compound; space group; theory; modulus of rigidity (G) [GPa]
Hf3GeSn4O12; Pm; ML-DFT-r2SCAN; 54
Ag2CdSnTe4 (silver cadmium tin telluride); I-42m; ML-r²SCAN+rVV10; 12
VIr4; I4/mmm; ML-DFT-r2SCAN; 215
BaMgGaGe2 (barium magnesium gallium germanide); I-4m2; ML-DFT-r2SCAN; 25
Mn2Ga3CrO8; R-3m; ML-r²SCAN+U; 71
HfNbTe (hafnium niobium telluride); P-62m; ML-DFT-r2SCAN; 49
Y4ZnS7 (yttrium zinc sulfide); Cm; ML-DFT-r2SCAN; 35
Zr5MoZn4; P4/mmm; ML-DFT-r2SCAN; 44
MnGe2 (manganese germanide); Fddd; ML-DFT-r2SCAN; 55
MgRhSn2 intermetallic; Cmcm; ML-DFT-r2SCAN; 39
Ta5Nb4Ir intermetallic; P4/mmm; ML-DFT-r2SCAN; 55
Er5Si3 (erbium silicide); P6_3/mcm; ML-DFT-r2SCAN; 61
CaFeO4 (calcium iron oxide); P2_1/c; ML-r²SCAN+U; 28
BeAl2Si2O8; I41/acd; ML-DFT-r2SCAN; 145
KHfGeBiO6; P-42_1m; ML-DFT-r2SCAN; 48
Ca2BeAl3; P4/nmm; ML-DFT-r2SCAN; 36
Mn3CrGaB4 (manganese chromium gallium boride); R-3m; ML-DFT-r2SCAN; 126
In3GaSn2Se6; C2; ML-r²SCAN+rVV10; 14
Sr3VO8As; R3; ML-DFT-r2SCAN; 30
Sc4La3Al intermetallic; P1; ML-DFT-r2SCAN; 23
YScIr2C3 (yttrium scandium iridium carbide); P31m; ML-DFT-r2SCAN; 78
Al3Zn5Ga3NiPd9; Cm; ML-DFT-r2SCAN; 41
CdNb5C6 (cadmium niobium carbide); C2/m; ML-DFT (LDA); 179
LiGdNbF8 (lithium gadolinium niobium fluoride); I-4; ML-r²SCAN+U; 27